Estimated by a model fitted to DFT

Q: What does ML-r2SCAN+rVV10 give for Fm-3m Cu(111) on Cmcm TiSi2(010)?
A: The work of interfacial separation is 3.18 J/m^2.

Q: What does ML-r2SCAN+rVV10 give for a Pd(110) (Fm-3m)/Sr(10-10) (P6_3/mmc) stack?
A: The work of interfacial separation is 3.39 J/m^2.

Task: estimate the ML-r2SCAN+rVV10 result for a TaS3(10-1) (P2_1/m)/NiB(010) (Cmcm) stack.
Answer: work of interfacial separation 0.68 J/m^2

Task: estimate the ML-r2SCAN+rVV10 result for a Pt2Ge(10-11) (P-62m)/SiO2(001) (I-42d) stack (remark: this method failed a lab check: work of separation).
Answer: work of interfacial separation 1.53 J/m^2

Task: estimate the ML-r2SCAN+rVV10 result for Pm-3m LaSn3(100) on Fd-3m ScNi2(100).
Answer: work of interfacial separation 3.26 J/m^2

Task: estimate the ML-r2SCAN+rVV10 result for a NbTe4(100) (P4/mcc)/ThGe(100) (Fm-3m) stack.
Answer: work of interfacial separation 1.02 J/m^2

Q: What does ML-r2SCAN+rVV10 give for Ir(111) on top of δ-MoN-type MoN(10−10) (remark: this method has passed no lab check, and failed one on pairs that react)?
A: The work of separation (WoS) is 3.05 J/m^2.

Q: What does ML-r2SCAN+rVV10 give for a TiAlN2(110) (P4/mmm) [rock salt (100)]/SiO2(100) (P4_12_12) stack (remark: this method failed a lab check: work of separation)?
A: The work of interfacial separation is 2.32 J/m^2.

Task: estimate the ML-r2SCAN+rVV10 result for a PtCoO2(01-12) (R-3m)/LaS(100) (Fm-3m) stack.
Answer: work of interfacial separation 2.6 J/m^2

Task: estimate the ML-r2SCAN+rVV10 result for a ThN(100) (Fm-3m)/TaP(001) (I4_1md) stack.
Answer: work of interfacial separation 2.84 J/m^2

Task: estimate the ML-r2SCAN+rVV10 result for a BaF2(110) (Fm-3m)/ScTaO4(110) (P2/c) stack.
Answer: work of interfacial separation 0.76 J/m^2

Q: What does ML-r2SCAN+rVV10 give for a LaH2(111) (Fm-3m)/Ta3B2(111) (P4/mbm) stack?
A: The work of interfacial separation is 2.35 J/m^2.

Q: What does ML-r2SCAN+rVV10 give for a Ta6S(100) (C2/c)/IrF3(01-12) (R-3c) stack (remark: this method failed a lab check: work of separation)?
A: The work of interfacial separation is 3.3 J/m^2.

Q: What does ML-r2SCAN+rVV10 give for a Ta5B6(010) (Cmmm)/ScAuSn(100) (F-43m) stack (remark: this method failed a lab check: work of separation)?
A: The work of interfacial separation is 3.04 J/m^2.

Task: estimate the ML-r2SCAN+rVV10 result for an Ag(111) (Fm-3m)/Ru5Si3(010) (Pbam) stack.
Answer: work of interfacial separation 2.55 J/m^2

Task: estimate the ML-r2SCAN+rVV10 result for a Ba4As2O(001) (I4/mmm)/Gd2Sn2O7(110) (Fd-3m) stack.
Answer: work of interfacial separation 1.22 J/m^2

Q: What does ML-r2SCAN+rVV10 give for P63/mmc Ti(10-11) on P-3m1 Rb2PtC2(10-10) (remark: this method failed a lab check: work of separation)?
A: The work of interfacial separation is 0.49 J/m^2.

Task: estimate the ML-r2SCAN+rVV10 result for a Ba5Ta4O15(0001) (P-3m1)/TiS2(0001) (P-3m1) stack.
Answer: work of interfacial separation 0.45 J/m^2

Q: What does ML-r2SCAN+rVV10 give for a ZrGe2(010) (Cmcm)/LaCuO2(01-12) (R-3m) stack (remark: this method failed a lab check: work of separation)?
A: The work of interfacial separation is 1.49 J/m^2.

Task: estimate the ML-r2SCAN+rVV10 result for a Pt2Si(101) (I4/mmm)/NdNbO4(010) (C2/c) stack (remark: this method failed a lab check: work of separation).
Answer: work of interfacial separation 0.75 J/m^2

Task: estimate the ML-r2SCAN+rVV10 result for a C(111) (Fd-3m)/PbSe(110) (Fm-3m) stack.
Answer: work of interfacial separation 1.57 J/m^2

Q: What does ML-r2SCAN+rVV10 give for I4/mcm Ta2Si(112) on Pm-3m LiTl(110)?
A: The work of interfacial separation is 2.16 J/m^2.

Q: What does ML-r2SCAN+rVV10 give for a BaAg2(011) (Imma)/LuVO4(100) (I4_1/amd) stack (remark: this method failed a lab check: work of separation)?
A: The work of interfacial separation is 0.89 J/m^2.

Task: estimate the ML-r2SCAN+rVV10 result for Ni(111) on top of N-ended TaN(0001) (tungsten carbide type) (remark: this method has passed no lab check, and failed one on pairs that react).
Answer: work of separation (WoS) 3.66 J/m^2